Compound & Functional & Remark & Electron barrier [eV] \\
\hline
P-6m2 WN(0001) on P-3m1 ZrS2(0001) & ML-r2SCAN+rVV10 with HSE06 band edges & this method failed a lab check & 0.24 \\
P4/mmm NbRu(101) on P4/nmm BaHCl(001) & ML-r2SCAN+rVV10 with HSE06 band edges & this method failed a lab check & 1.29 \\
cubic V$_3$Sn(110)/cubic GaSb(110) stack & ML-r2SCAN+rVV10 with HSE06 band edges & this method failed a lab check & 0.47 \\
hexagonal Be(10$\bar{1}$1)/emplectite BiCuS$_2$(001) stack & ML-r2SCAN+rVV10 with HSE06 band edges & this method failed a lab check & 0.05 \\
Cmcm BaPd(111) on P63mc MgTe(10-10) & ML-r2SCAN+rVV10 with HSE06 band edges & this method failed a lab check & 1.07 \\
Fm-3m TiN(100) on P42/mnm SnO2(100) & ML-r2SCAN+rVV10 with HSE06 band edges & this method failed a lab check & -0.51 \\
L12 VRh$_3$(100)/tetragonal Ba$_2$ZrO$_4$(110) stack & ML-r2SCAN+rVV10 with HSE06 band edges & this method failed a lab check & 0.97 \\
P63/m Ti3Se4(10-10) on Pm-3m CsBr(110) & ML-r2SCAN+rVV10 with HSE06 band edges & this method failed a lab check & 1.50 \\
face-centered cubic Pt(100)/post-perovskite CaPtO$_3$(010) stack & ML-r2SCAN+rVV10 with HSE06 band edges & this method failed a lab check & 1.50 \\
orthorhombic Cu$_2$GeTe$_3$(010)/tetragonal PbF$_4$(001) stack & ML-r2SCAN+rVV10 with HSE06 band edges & this method failed a lab check & -0.01 \\
rhombohedral Pd$_{20}$Te$_7$(01$\bar{1}$2)/cubic BeS(110) stack & ML-r2SCAN+rVV10 with HSE06 band edges & this method failed a lab check & 1.87 \\
cubic ZrIr$_3$(100)/trigonal PtS$_2$(0001) stack & ML-r2SCAN+rVV10 with HSE06 band edges & this method failed a lab check & 0.62 \\
tetragonal ZrSiSe(001)/tetragonal PbTiO$_3$(100) stack & ML-r2SCAN+rVV10 with HSE06 band edges & this method failed a lab check & 1.88 \\
tetragonal Sn(110)/tetragonal SrO$_2$(001) stack & ML-r2SCAN+rVV10 with HSE06 band edges & this method failed a lab check & 3.09 \\
cubic PtAl(110)/rhombohedral InGaZnO$_4$(11$\bar{2}$0) stack & ML-r2SCAN+rVV10 with HSE06 band edges & this method failed a lab check & 0.06 \\
body-centered cubic Nb(110)/pyroxene-type BiGaO$_3$(001) stack & ML-r2SCAN+rVV10 with HSE06 band edges & this method failed a lab check & 0.60 \\
cubic LaMg(100)/rhombohedral KLaO$_2$(10$\bar{1}$4) stack & ML-r2SCAN+rVV10 with HSE06 band edges & this method failed a lab check & 0.81 \\
TiAl3-type NbGa$_3$(001)/tetragonal SnO$_2$(100) stack & ML-r2SCAN+rVV10 with HSE06 band edges & this method failed a lab check & -0.41 \\
hexagonal NiAs(10$\bar{1}$0)/wurtzite-stannite Cu$_2$HgSiSe$_4$(110) stack & ML-r2SCAN+rVV10 with HSE06 band edges & this method failed a lab check & 0.32 \\
hexagonal Co(0001)/cubic GaSb(110) stack & ML-r2SCAN+rVV10 with HSE06 band edges & this method failed a lab check & 0.30 \\
tetragonal MoB(001)/trigonal Te(10$\bar{1}$0) stack & ML-r2SCAN+rVV10 with HSE06 band edges & this method failed a lab check & 0.22 \\
cubic NiAl(110)/tetragonal Ba$_2$SnO$_4$(001) stack & ML-r2SCAN+rVV10 with HSE06 band edges & this method failed a lab check & 0.84 \\
rhombohedral Ni$_3$Se$_2$(10$\bar{1}$1)/hexagonal CdS(11$\bar{2}$0) stack & ML-r2SCAN+rVV10 with HSE06 band edges & this method failed a lab check & 0.38 \\
tetragonal TaTe$_4$(110)/cubic ZrO$_2$(111) stack & ML-r2SCAN+rVV10 with HSE06 band edges & this method failed a lab check & 1.46 \\